Machine-learned estimates follow: all values approximate what the named method would give, and none is a calculation or measurement. Some random noise has been added.

When the nearest-neighbour configuration of In on the Ge sublattice and the Pd-on-Si substitution in SiGe is treated with ML-estimated HSE06, the neutral-pair binding energy (positive when the pair is more stable than its separate neutral parts) is 0.7 eV.
If you need the pair stabilization energy (energy saved by combining two neutral defects into a neutral complex) for the Ta_i defect in the first coordination shell of a single O atom replacing S in bulk 2H-MoS2, ML-estimated HSE06 gives 1.4 eV.
The ML-estimated HSE06 prediction for the binding energy (separated minus paired, all defects neutral) of bulk hexagonal BN with the Ta interstitial sitting right next to the V_B defect is 8.8 eV.
ML-estimated HSE06 puts the complex binding energy (sum of the two neutral formation energies minus that of the neutral pair) for a single Cu atom replacing Ge directly beside one Se atom in place of a host Ge atom in SiGe, ordered as zinc blende (the real alloy is random) at about 1.16 eV.
The ML-estimated HSE06 neutral-pair binding energy (positive when the pair is more stable than its separate neutral parts) for Zn on the Si sublattice as a nearest neighbour of the Zn-on-Si substitution in SiGe, ordered as zinc blende (the real alloy is random) is about 0.5 eV.
For the Ni3Ge (Cu3Au type)/Si(110) interface with the Ti_i defect (remark: an idealized interface), the bulk-to-interface segregation energy expected from ML-estimated r2SCAN is about -1.7 eV.
In ML-estimated r2SCAN, the interface segregation energy (referenced to the dopant inside the semiconductor, negative if the best interface site attracts it) associated with one Cl atom in an interstitial position at the Si(001) face beneath a layer of Y5Ge3 (remark: an idealized interface) is -4.41 eV.
If ML-estimated HSE06 is used for Si occupying one Y site immediately neighbouring one Co atom in an interstitial position in Y2O3, the resulting pairing energy (isolated neutral defects minus neutral pair, positive if bound) is 2.10 eV.
For β-Si3N4 with one B atom in place of a host Si atom sitting right next to Mg occupying one Si site, the neutral complex binding energy at the ML-estimated HSE06 level of theory is 1.0 eV.
We consider one Na atom in an interstitial position in the first coordination shell of one Sn atom in place of a host Ce atom in CeO2, for which the ML-estimated HSE06 binding energy (cost of moving the two defects far apart, all species neutral) is about 0.8 eV.
For YGa6 on SiGe(110) with one Li atom in an interstitial position at the interface (remark: an idealized interface), we find the ML-estimated r2SCAN segregation energy (dopant energy at the best interface site minus that inside the semiconductor) to be -0.3 eV.
For a system consisting of the interface between W(110) and rock salt-type ZrC(001) containing C at a dose of 2.3e14 cm^-2 (remark: not checked against measurements), the ML-estimated r2SCAN work of separation is 3.5 J/m2.
Within ML-estimated r2SCAN, the segregation energy (energy change on moving the dopant from inside the semiconductor to its most stable interface site) for N occupying one Si site at the interface between YSe and SiGe(001) (remark: an idealized interface) comes to -0.45 eV.
The binding energy (energy released when two neutral defects form a neutral pair) for a single Na atom replacing Si as a nearest neighbour of a substitutional Y atom in silicon, according to ML-estimated HSE06, is 3.5 eV.
For the work of separation (relaxed, with the impurity staying on whichever surface gives the lower energy) for Ru(0001) deposited over F at 0.41 monolayer coverage on BaO-ended cubic perovskite-type BaZrO3(001) (remark: not checked against measurements), the ML-estimated r2SCAN value is 1.2 J/m².
For the complex formed when an interstitial Pd atom joins the dopant-decorated vacancy Sb4V in silicon, the interstitial binding energy (relative to the existing neutral cluster and a distant neutral interstitial, positive if bound) at the ML-estimated HSE06 level of theory is 1.1 eV.
The ML-estimated HSE06 data give the pair dissociation energy (energy needed to split the neutral pair into isolated neutral defects) for rutile GeO2 with the Bi-on-O substitution sitting right next to interstitial Sc as 0.72 eV.
